Predictions of a model fitted to DFT for known or invented materials (not simulated directly).

Q: What does ML-r2SCAN give for W2Al6Co (C2/m, No. 12)?
A: The cohesive energy is 4.84 eV/atom.

Q: What does ML-r2SCAN give for YGa3GeB (P21/c)?
A: The interband ε2 (0.75 eV) is 40.6.

Task: estimate the ML-r2SCAN result for CuPd5Ge (P4/mmm, No. 123).
Answer: interband ε2 (0.75 eV) 36.4

Task: estimate the ML-r2SCAN result for Ag2HgSiS4 (I-42m, No. 121).
Answer: largest longitudinal e 0.48 C/m²